# ML estimates for real and hypothetical materials (not calculations)

Q: What does ML-DFT-r2SCAN give for Na4CdV5O15Cl (P4)?
A: The largest shear thickness coupling k2 is 9 %.

Task: estimate the ML-DFT-r2SCAN result for weberite-type Dy3TaO7 (C2221, No. 20).
Answer: largest shear thickness coupling k2 0 %

Q: What does ML-r2SCAN+U and HSE06 give for Cr1 Cu1 Mg2 Mo3 O24 W3 (R3, No. 146)?
A: The largest shear thickness coupling k2 is 2 %.

Q: What does ML-r2SCAN+rVV10 and r2SCAN give for Mg4 S3 Te1 (Pmm2, No. 25)?
A: The largest shear thickness coupling k2 is 4 %.

Task: estimate the ML-DFT-r2SCAN result for Ca1 Ge1 Li2 O8 Si2 (R3m, No. 160).
Answer: largest shear thickness coupling k2 3 %

Task: estimate the ML-DFT-r2SCAN result for As1 Mg1 P1 Sn1 (Cc, No. 9).
Answer: largest shear thickness coupling k2 0 %

Q: What does ML-DFT-r2SCAN give for Ac4 N6 Ni2 S1 Se6 (P2, No. 3)?
A: The largest shear thickness coupling k2 is 1 %.

Q: What does ML-r2SCAN+rVV10 and r2SCAN give for Nd4GaSbS9 (Aea2)?
A: The largest shear thickness coupling k2 is 9 %.

Q: What does ML-DFT-r2SCAN give for Li2ZnTiO4 (Pmn21)?
A: The largest shear thickness coupling k2 is 15 %.

Q: What does ML-DFT-r2SCAN give for Al1 In1 Rb2 S2 Sb2 (Cc, No. 9)?
A: The largest shear thickness coupling k2 is 2 %.

Task: estimate the ML-DFT-r2SCAN result for Cd1 Mg2 Ni1 O12 Zr4 (I-4, No. 82).
Answer: largest shear thickness coupling k2 0 %

Q: What does ML-r2SCAN+U and HSE06 give for Cu1 O2 Zn1 (P21, No. 4)?
A: The largest shear thickness coupling k2 is 9 %.

Q: What does ML-DFT-r2SCAN give for Al1 B1 Cu2 Se4 (I-4, No. 82)?
A: The largest shear thickness coupling k2 is 0 %.

Q: What does ML-DFT-r2SCAN give for B2 P1 Sb1 (I-42d, No. 122)?
A: The largest shear thickness coupling k2 is 0 %.

Task: estimate the ML-r2SCAN+U and HSE06 result for Mg1 Mn2 O6 Sn1 (R3, No. 146).
Answer: largest shear thickness coupling k2 2 %

Task: estimate the ML-r2SCAN+U and HSE06 result for Ni1 O6 Pt2 Sn1 (R3, No. 146).
Answer: largest shear thickness coupling k2 2 %